Surrogate-model predictions

- orthorhombic IrSi(011)/4H SiC(11-20) stack: estimated r²SCAN+rVV10 (remark: this method failed a lab check: work of separation) interfacial work of separation 2.87 J/m²
- B2 YAg(100)/tetragonal WB(001) stack: estimated r²SCAN+rVV10 interfacial work of separation 3.77 J/m²
- Fd-3m LaNi2(100) on Fm-3m Ag(110): estimated r²SCAN+rVV10 interfacial work of separation 2.27 J/m²
- hexagonal ScB2(10-11)/tetragonal Ga2AsP(112) [zincblende (110)] stack: estimated r²SCAN+rVV10 (remark: this method failed a lab check: work of separation) interfacial work of separation 1.69 J/m²